Estimates, from a fitted model

Columns: ML-estimated volume per atom [Å³]; ML-estimated enthalpy of formation from the elements [eV/atom]; ML-estimated highest Raman-active frequency [cm⁻¹]; ML-estimated thermal conductivity κ [W/(m K)]
CuNi2S2 14.00, -0.40, 368, 11.1
Ca1.99Ba0.01CO3F2 11.79, -3.1, 1543, 2.48
Nd3Pt2ClO8 14.22, -2.4, 683, 2.64
Ir2Al2Lu7 22.8, -0.68, 271, 3.63
GaSc4LiC4 13.33, -0.62, 856, 16.6
TlP3PbS6 23.6, -0.35, 538, 0.75
AgK7Na4S6 27.8, -1.2, 258, 1.17
Tb3O4 15.10, -3.8, 561, 5.7
Sr2MnGaO2.87F3.13 13.23, -3.2, 671, 2.67
Ca3SbP 28.4, -1.2, 270, 2.03
AgZnCs2Ge5O5N5 16.14, -1.0, 962, 2.58
Ca2BH7 10.19, -0.47, 2388, 4.10
C12H7NOSe 10.92, 0.04, 3308, 2.58
TiH8Cl2F6 12.16, -1.5, 2415, 1.57
La0.43Ce0.57AsSe 25.0, -1.7, 225, 1.23
ScP2Na4NO7 12.29, -2.5, 1189, 1.42
Sn2Mn4Ba3Te4S6 28.2, -1.2, 323, 0.83
H5I2O2ReTi7 13.10, -1.1, 1255, 2.37
Pr6P2Se3O11 16.41, -3.1, 871, 1.75
PbPtTl2S4 24.1, -0.38, 329, 0.90
B0.06Tl1.94N8S7 18.77, 0.46, 1476, 1.51
Ni2CaAs2O8 11.95, -1.8, 923, 3.04
ErSi0.75Ge0.25Ir 17.62, -1.1, 363, 7.0
Cs2GeSe3 37.7, -1.1, 300, 0.62
HfNa2P2O8 12.66, -2.9, 1176, 1.95
ErI3O12 14.59, -0.75, 896, 2.48
BaAg8Se5 22.7, -0.46, 201, 0.226
K2SCl6 26.1, -1.1, 390, 0.97
Ag3PSe3 22.8, -0.15, 383, 0.313
SnNi4Ta 13.15, -0.27, 285, 9.2
Cu4Yb5Ge14 18.96, -0.43, 244, 19.2
ordered Sn0.5Si0.5F3 (R-3) 13.65, -3.0, 744, 1.50